## Fe1 S6 Ta1 Y2 [Imma]
ML-r²SCAN+rVV10 results
magnetic moment: 0.001 Bohr magnetons per atom